Estimated by a model fitted to DFT

In at a substitutional site next to interstitial vanadium in Si was studied in surrogate DFT-HSE06, where its binding energy E_b (energy cost of separating the pair) for (In_Si–vanadium_i)^{+1} formed from In_Si^{-1} + vanadium_i^{+2} equals 1.12 eV.

A Na dopant on a Zn site next to a Nb dopant on a Zn site (Na_Zn–Nb_Zn) in ZnO was studied in ML-estimated DFT-HSE06, where its binding energy E_b (energy cost of separating the pair) for neutral pair from neutral constituents equals 3.11 eV.

Within ML-DFT-r2SCAN, migration of the Te interstitial in zircon-type ZrSiO4 (2+ charge state) is found to have a migration barrier of 0.64 eV.

A Ga dopant on a Si site next to a Ta dopant on a C site (Ga_Si–Ta_C) in 4H-SiC was studied in ML-DFT-HSE06 (remark: shallow levels aren't counted), where its ε(+2/+1) − E_v equals 0.02 eV.

A N vacancy next to interstitial Mn (V_N–Mn_i) in h-BN (P6_3/mmc) was studied in ML-predicted DFT-HSE06, where its binding energy E_b (energy cost of separating the pair) for neutral pair from neutral constituents equals 3.79 eV.

Within ML-estimated DFT-HSE06, a vacancy of Si next to interstitial N in α-quartz SiO2 (P3221) (remark: shallow levels aren't counted) is found to have an ε(−1/−2) − E_v of 5.33 eV.

Ge at a substitutional site next to Zn at a substitutional site (Ge_C–Zn_C) in cubic diamond (C) was studied in surrogate DFT-HSE06 (remark: shallow levels aren't counted), where its ε(−1/−2) − E_v equals 4.4 eV.

A Sn dopant on a Zr site next to an Y dopant on a Zr site (Sn_Zr–Y_Zr) in monoclinic ZrO2 was studied in ML-estimated DFT-HSE06, where its binding energy E_b (energy cost of separating the pair) for neutral pair from neutral constituents equals 0.29 eV.

A Se dopant on an As site next to interstitial F (Se_As–F_i) in GaAs was studied in ML-estimated DFT-HSE06, where its binding energy E_b (energy cost of separating the pair) for neutral pair from neutral constituents equals 1.7 eV.

A Cl dopant on an O site next to interstitial Mn (Cl_O–Mn_i) in corundum (Al2O3) was studied in surrogate DFT-HSE06 (remark: shallow levels aren't counted), where its E_c − ε(0/−2) equals 0.11 eV.

Fe on Zr's site next to Si on Hf's site in HfZrO4 (Pc) (an ordered alloy) was studied in ML-DFT-HSE06, where its binding energy E_b (energy cost of separating the pair) for (Fe_Zr–Si_Hf)^{+2} formed from Fe_Zr^{+1} + Si_Hf^{+1} equals 0.2 eV.

Interstitial F next to interstitial Mn (F_i–Mn_i) in c-BAs was studied in ML-predicted DFT-HSE06, where its binding energy E_b (energy cost of separating the pair) for neutral pair from neutral constituents equals 2.24 eV.

An Al dopant on a Ga site next to a B dopant on a Ga site (Al_Ga–B_Ga) in CuAu-I ordered InGaAs2 (P-4m2) (an ordered alloy) was studied in surrogate DFT-HSE06, where its binding energy E_b (energy cost of separating the pair) for neutral pair from neutral constituents equals -0.01 eV.

Within ML-DFT-HSE06, migration of the Sr interstitial in zircon-type HfSiO4 (2+ charge state) is found to have a migration barrier of 0.44 eV.

Ta migration by the interstitial mechanism in InGaZnO4 (P2/m) (ordered crystalline, charge +3) was studied in surrogate DFT-r2SCAN, where its migration barrier equals 1.1 eV.

Migration of the P interstitial in α-quartz GeO2 (3+ charge state) was studied in surrogate DFT-r2SCAN, where its migration barrier equals 1.55 eV.

A Ga dopant on a La site next to a Si dopant on a La site (Ga_La–Si_La) in hexagonal La2O3 was studied in estimated DFT-HSE06, where its binding energy E_b (energy cost of separating the pair) for (Ga_La–Si_La)^{-1} formed from Ga_La^{-2} + Si_La^{+1} equals 0.65 eV.

A vacancy of S next to interstitial Ni in 2H-MoS2 (P63/mmc) was studied in surrogate DFT-HSE06, where its binding energy E_b (energy cost of separating the pair) for (V_S–Ni_i)^{+1} formed from V_S^{0} + Ni_i^{+1} equals 0.8 eV.

A Na dopant on a Sr site next to interstitial Cr (Na_Sr–Cr_i) in tetragonal SrTiO3 (I4/mcm) was studied in estimated DFT-HSE06, where its binding energy E_b (energy cost of separating the pair) for neutral pair from neutral constituents equals 3.13 eV.

B on Sn's site next to Mg on Sn's site in rutile SnO2 (P42/mnm) was studied in ML-estimated DFT-HSE06 (remark: shallow levels aren't counted), where its ε(+1/0) − E_v equals 0.6 eV.

Within ML-DFT-r2SCAN, migration of the Ni interstitial in bixbyite In2O3 (3+ charge state) is found to have a migration barrier of 1.15 eV.

A Sb dopant on an Al site next to interstitial H (Sb_Al–H_i) in AlN was studied in ML-estimated DFT-HSE06, where its binding energy E_b (energy cost of separating the pair) for (Sb_Al–H_i)^{+1} formed from Sb_Al^{+2} + H_i^{-1} equals 1.99 eV.

Within ML-DFT-HSE06, Ta on Zn's site next to a vacancy of Te in ZnTe (F-43m) (remark: shallow levels aren't counted) is found to have an E_c − ε(0/−1) of 0.4 eV.

Within ML-predicted DFT-HSE06, a Ga dopant on a Si site next to a Ge dopant on a Si site (Ga_Si–Ge_Si) in beta-Si3N4 (remark: shallow levels aren't counted) is found to have an E_c − ε(−1/−3) of 0.64 eV.